Estimated by a model fitted to DFT

Crystal, Method, Remark, Result
TaN(11-20) (P-6m2)/MgGeN2(010), ML-estimated r2SCAN+rVV10, this method failed a lab check: work of separation, work of separation (WoS) 3.36 J m⁻²
ScPt(111)/V3S(110), ML-estimated r2SCAN+rVV10, -, work of separation (WoS) 2.66 J m⁻²
ZnAs(010)/CaMoO4(001), ML-estimated r2SCAN+rVV10, -, work of separation (WoS) 0.43 J m⁻²
I4/mcm Zr2Si(101) on P-62m SrAs(10-10), ML-estimated r2SCAN+rVV10, this method failed a lab check: work of separation, work of separation (WoS) 1.81 J m⁻²
ScAl3(110)/SrSe(100), ML-estimated r2SCAN+rVV10, this method failed a lab check: work of separation, work of separation (WoS) 0.64 J m⁻²
Zr(0001)/B-terminated aluminium diboride-structured ScB2(11−21) interface, ML-estimated r2SCAN+rVV10, "this method has passed no lab check, and failed one on pairs that react", interfacial cleavage energy 4.96 J m⁻²
Pd(111)/Si-terminated W5Si3-structured W5Si3(110) interface, ML-estimated r2SCAN+rVV10, "this method has passed no lab check, and failed one on pairs that react", interfacial cleavage energy 4.22 J m⁻²
RuIn3(101)/polar orthorhombic ZrO2(110), ML-estimated r2SCAN+rVV10, -, work of separation (WoS) 1.16 J m⁻²
cubic BN(100)/Sr3SiO(010), ML-estimated r2SCAN+rVV10, -, work of separation (WoS) 2.49 J m⁻²
Ag(110)/PbO(100), ML-estimated r2SCAN+rVV10, this method failed a lab check: work of separation, work of separation (WoS) 0.7 J m⁻²
ZrC(100)/SrCaSi(100), ML-estimated r2SCAN+rVV10, this method failed a lab check: work of separation, work of separation (WoS) 0.98 J m⁻²
ZrRu(100)/W5Si3(100), ML-estimated r2SCAN+rVV10, -, work of separation (WoS) 3.69 J m⁻²
SrMg(111)/SrAg5(11-21), ML-estimated r2SCAN+rVV10, -, work of separation (WoS) 1.57 J m⁻²
ZnSiO3(100)/cubic C(111), ML-estimated r2SCAN+rVV10, -, work of separation (WoS) 1.47 J m⁻²
SrCl2(111)/InAs(111)A, ML-estimated r2SCAN+rVV10, -, work of separation (WoS) 0.25 J m⁻²
Ta2Si(211)/NiAl(110), ML-estimated r2SCAN+rVV10, -, work of separation (WoS) 3.82 J m⁻²
TiSi2(001) (Fddd)/TiSi(001), ML-estimated r2SCAN+rVV10, -, work of separation (WoS) 2.78 J m⁻²
Ti3SiC2(0001)/Sm2O2S(0001), ML-estimated r2SCAN+rVV10, this method failed a lab check: work of separation, work of separation (WoS) 2.85 J m⁻²
RuP2(101)/Sr3As4(110), ML-estimated r2SCAN+rVV10, -, work of separation (WoS) 1.37 J m⁻²
FeB(210)/RuAl(110), ML-estimated r2SCAN+rVV10, -, work of separation (WoS) 3.94 J m⁻²
Sr(111)/rock salt-structured SrO(001) interface, ML-estimated r2SCAN+rVV10, this method failed a lab check: a work of adhesion's change between two substrates, interfacial cleavage energy 0.58 J m⁻²
Co2FeAl(110)/NaI(110), ML-estimated r2SCAN+rVV10, this method failed a lab check: work of separation, work of separation (WoS) 0.58 J m⁻²
R-3 CaSnO3(0001) on R-3c Cr2O3(01-12), ML-estimated r2SCAN+rVV10, -, work of separation (WoS) 1.14 J m⁻²
Ti2GaN(0001)/Yb(110), ML-estimated r2SCAN+rVV10, -, work of separation (WoS) 2.06 J m⁻²